Surrogate-model predictions

ML-estimated r2SCAN+rVV10 run on Sb(0001)/Sr-terminated SrVO3(001) (cubic perovskite type) (remark: this method has passed no lab check, and failed one on pairs that react) finished: work of separation = 0.62 J/m^2
ML-estimated r2SCAN+rVV10 run on orthorhombic TiGe2(010) on a cubic Li(111) substrate finished: work of separation = 1.89 J/m^2